Values estimated by a neural network for known or invented materials (not calculations)

1. KSr16CrBrO24 (P-1): ML-HSE06 predicted E_gap 1.70 eV
2. SrMnCoP2 (I-4m2): ML-HSE06 predicted E_gap 0.00 eV
3. Si5Pb(AsO4)6 (P1): ML-HSE06 predicted E_gap 5.44 eV
4. Sr16Al24O48RuS3 (F-43m): ML-HSE06 predicted E_gap 2.41 eV
5. Rb2Nb2Sb2S11 (P21/m): ML-HSE06 predicted E_gap 1.58 eV
6. full-Heusler Ru2CrGe: ML-HSE06 predicted E_gap 0.31 eV
7. Ce2Hf3Th4O18 (C2/m): ML-HSE06 predicted E_gap 3.42 eV
8. SiSeI (C2/m): ML-HSE06 predicted E_gap 2.56 eV
9. Hg3ZrS2F6 (P-3m1): ML-HSE06 predicted E_gap 4.68 eV
10. Cs3CeY2S6 (C2/m): ML-HSE06 predicted E_gap 2.68 eV
11. NdCuOSe (P4/nmm): ML-HSE06 (remark: 4f levels left out) predicted E_gap 2.57 eV
12. AuTa3O8 (C2/m): ML-HSE06 predicted E_gap 2.79 eV